Machine-learning estimates, not calculations

diamond (C), defect pair of substitutional P and a Be interstitial
functional: estimated HSE06 hybrid DFT
binding energy (positive if they attract) (P_C(+1) + Be_i(+1) → P_C–Be_i(+2)): -1.29 eV

In2O3 (No. 206), migration of the Fe_In–V_In pair, bixbyite, doubly positive
functional: ML-estimated r2SCAN meta-GGA
migration barrier: 2.9 eV

ZrHfO4 (No. 7), defect pair of a K-for-Zr substitution and a Sr-for-Hf substitution, long-range-ordered alloy
functional: surrogate HSE06 hybrid DFT
binding energy (positive if they attract) (Fermi level at mid-gap): -0.62 eV

4H-SiC (P63mc), Si on C's site next to interstitial Ni
functional: ML-predicted HSE06 hybrid DFT
remark: shallow levels aren't counted
transition level above valence band (+1/0): 1.27 eV

monoclinic HfO2 (No. 14), defect pair of an As-for-Hf substitution and a Zr-for-Hf substitution
functional: ML-estimated HSE06 hybrid DFT
binding energy (positive if they attract) (As_Hf(-3) + Zr_Hf(0) → As_Hf–Zr_Hf(-3)): 0.11 eV

sapphire (Al2O3), defect pair of a Li-for-Al substitution and a P-for-O substitution
functional: surrogate HSE06 hybrid DFT
binding energy (positive if they attract) (Fermi level at the valence band's top): 4.75 eV

monoclinic ZrO2 (No. 14), defect pair of a K-for-Zr substitution and a Ni interstitial
functional: surrogate HSE06 hybrid DFT
remark: shallow levels aren't counted
transition level above valence band (-1/-2): 2.93 eV

AlN, defect pair of a Fe-for-Al substitution and a Fe-for-Al substitution
functional: surrogate HSE06 hybrid DFT
binding energy (positive if they attract) (Fe_Al(-1) + Fe_Al(0) → Fe_Al–Fe_Al(-1)): 0.28 eV

Si (Fd-3m), Al migration by the interstitial mechanism, diamond-cubic, charge +3
functional: ML-predicted HSE06 hybrid DFT
migration barrier: 1.06 eV

wurtzite BeO (P63mc), B on Be's site next to N on O's site
functional: surrogate HSE06 hybrid DFT
remark: shallow levels aren't counted
transition level above valence band (+2/+1): 0.37 eV

zinc-blende SiGe, defect pair of an As-for-Ge substitution and a Li interstitial, long-range-ordered alloy
functional: ML-predicted HSE06 hybrid DFT
binding energy (positive if they attract) (As_Ge(+1) + Li_i(+1) → As_Ge–Li_i(+2)): -0.37 eV

α-quartz SiO2 (No. 154), defect pair of a Be-for-Si substitution and a Na-for-Si substitution
functional: ML-predicted HSE06 hybrid DFT
remark: shallow levels aren't counted
transition level above valence band (-1/-2): 3.62 eV